Surrogate-model predictions

Calculations on diffusion of silicon-site yttrium via silicon vacancies in SiC in P6_3mc (4H, charge state +3) with ML-estimated DFT-r2SCAN yield a migration barrier of 4.98 eV.
With ML-DFT-HSE06, we obtain for diffusion of oxygen-site carbon via oxygen vacancies in Sc2O3 in Ia-3 (bixbyite, charge state 0) a migration barrier of 2.01 eV.
Calculations on interstitial chromium diffusion in YOF in R-3m (rhombohedral, charge state +2) with estimated DFT-r2SCAN yield a migration barrier of 1.86 eV.
Calculations on diffusion of tellurium-site sulfur via tellurium vacancies in ZnTe (charge state +2) with surrogate DFT-r2SCAN yield a migration barrier of 1.45 eV.
Calculations on interstitial antimony diffusion in CaF2 in Fm-3m (fluorite-type, charge state +5) with ML-estimated DFT-r2SCAN yield a migration barrier of 2.95 eV.
With surrogate DFT-r2SCAN, we obtain for interstitial cadmium diffusion in LiTaO3 in R3c (rhombohedral, charge state +2) a migration barrier of 1.61 eV.
With estimated DFT-r2SCAN, we obtain for diffusion of carbon-site tantalum via carbon vacancies in TiC in Fm-3m (rock-salt) a migration barrier of 5.4 eV.
With ML-predicted DFT-r2SCAN, we obtain for diffusion of cobalt-site boron via cobalt vacancies in CoSi2 in Fm-3m (fluorite-type) a migration barrier of 2.4 eV.
Calculations on interstitial platinum diffusion in CdTe (charge state 0) with surrogate DFT-r2SCAN yield a migration barrier of 0.65 eV.
Calculations on Si migration by the interstitial mechanism in SnO2 in P42/mnm (rutile, charge 0) with ML-DFT-HSE06 yield a migration barrier of 0.79 eV.
With ML-DFT-r2SCAN, we obtain for H migration by the interstitial mechanism in Pt in Fm-3m (fcc) a migration barrier of 0.54 eV.
Calculations on diffusion of nickel-site oxygen via nickel vacancies in NiSi in Pnma (orthorhombic) with ML-DFT-r2SCAN yield a migration barrier of 2.28 eV.
Calculations on C migration by the vacancy mechanism in Si in Fd-3m (diamond-cubic, on Si's site, paired with a vacancy of Si, charge 0) with ML-estimated DFT-HSE06 yield a migration barrier of 2.74 eV.
With ML-DFT-HSE06, we obtain for interstitial manganese diffusion in ZrO2 in P2_1/c (monoclinic, charge state +4) a migration barrier of 2.4 eV.
With surrogate DFT-r2SCAN, we obtain for Br migration by the vacancy mechanism in ZnS in F-43m (zinc-blende, on S's site, paired with a vacancy of S, charge +3) a migration barrier of 1.69 eV.
With ML-DFT-r2SCAN, we obtain for interstitial rhenium diffusion in Ge (charge state 0) a migration barrier of 0.99 eV.
With ML-DFT-r2SCAN, we obtain for interstitial germanium diffusion in YF3 in Pnma (orthorhombic, charge state +4) a migration barrier of 2.02 eV.
With surrogate DFT-r2SCAN, we obtain for Ag migration by the interstitial mechanism in MgO in Fm-3m (rock-salt, charge 0) a migration barrier of 0.34 eV.
Calculations on diffusion of yttrium-site potassium via yttrium vacancies in Y2O3 in Ia-3 (bixbyite, charge state -5) with estimated DFT-HSE06 yield a migration barrier of 2.42 eV.
Calculations on interstitial germanium diffusion in BAs in F-43m (zinc-blende, charge state +1) with ML-DFT-r2SCAN yield a migration barrier of 1.77 eV.
With estimated DFT-HSE06, we obtain for interstitial cadmium diffusion in SrTiO3 in I4/mcm (tetragonal, charge state +3) a migration barrier of 1.71 eV.
With ML-predicted DFT-r2SCAN, we obtain for As migration by the vacancy mechanism in TiO2 in P42/mnm (rutile, on O's site, paired with a vacancy of O, charge +1) a migration barrier of 2.03 eV.
With surrogate DFT-HSE06, we obtain for interstitial molybdenum diffusion in WSe2 in P6_3/mmc (bulk 2H, charge state +1) a migration barrier of 1.4 eV.
Calculations on interstitial tungsten diffusion in Cu2O in Pn-3m (cuprite, charge state +4) with ML-DFT-HSE06 yield a migration barrier of 1.23 eV.